crystal, method, interface energy [J/m²]
Ga2AsSb (110) with a Hf5Si3 overlayer, ML-r2SCAN meta-GGA, 0.6
ZnSe (001) with a V3Si overlayer, ML-r2SCAN meta-GGA, 0.9
4H-SiC (000-1) with a ZrGa overlayer, ML-r2SCAN meta-GGA, 1.8
GaAs (110) with a VNi2 overlayer, ML-r2SCAN meta-GGA, 1.0
Ga2AsP (110) with a Sc2Sb overlayer, ML-r2SCAN meta-GGA, -0.6
AlGaN2 (10-10) with a RhSb overlayer, ML-r2SCAN meta-GGA, 2.1
"Au3Zn on Si(111), with segregated Se", ML-r2SCAN meta-GGA, 0.3
ZnTe (110) with a ZrAg overlayer, ML-r2SCAN meta-GGA, 0.0
InP (001) with a LaPd3 overlayer, ML-r2SCAN meta-GGA, -0.2
AlN (000-1) with a Pt2Ge overlayer, ML-r2SCAN meta-GGA, 1.6
AuGa2 on Ga2AsP(110), ML-r2SCAN meta-GGA, 0.8
GaAs (001) with a HfGe2 overlayer, ML-r2SCAN meta-GGA, 0.2
ZnS (001) with a ScAg overlayer, ML-r2SCAN meta-GGA, -1.5
Nb3Ga on GaN(0001), ML-r2SCAN meta-GGA, 0.6
Co on GaN(0001), ML-r2SCAN meta-GGA, 2.8
"Si (001) with a Co2Si overlayer, with interfacial C", ML-r2SCAN meta-GGA, 1.0
Hf3Rh5 on 3C-SiC(110), ML-r2SCAN meta-GGA, 1.8
"CrB on Si(110), with segregated Au", ML-r2SCAN meta-GGA, 1.5
CdSe (0001) with a TiGa3 overlayer, ML-r2SCAN meta-GGA, 0.7
"Si (001) with a La3S4 overlayer, with interfacial Y", ML-r2SCAN meta-GGA, 0.6
α-Ga2O3 (0001) with a WIr3 overlayer, ML-r2SCAN meta-GGA, 2.6
V2AlC on Si(111), ML-r2SCAN meta-GGA, 0.5
ZrN on InAlAs2(001), ML-r2SCAN meta-GGA, 1.3
AlGaAs2 (001) with a VN overlayer, ML-r2SCAN meta-GGA, 0.8
"Si (001) with an Y2In overlayer, with interfacial Mg", ML-r2SCAN meta-GGA, -0.3
AlGaSb2 (001) with a ZrW2 overlayer, ML-r2SCAN meta-GGA, 0.6
Ti3SiC2 on 6H-SiC(000-1), ML-r2SCAN meta-GGA, 0.3
AlN (10-10) with a Gd3Si5 overlayer, ML-r2SCAN meta-GGA, 1.6
ZrVSi on AlGaN2(0001), ML-r2SCAN meta-GGA, 0.4
AlAs (001) with a Rh3Se8 overlayer, ML-r2SCAN meta-GGA, 0.5
Hf2Ni on AlSb(001), ML-r2SCAN meta-GGA, 0.4
F-terminated diamond (110) with a NbPd3 overlayer, ML-r2SCAN meta-GGA, -2.8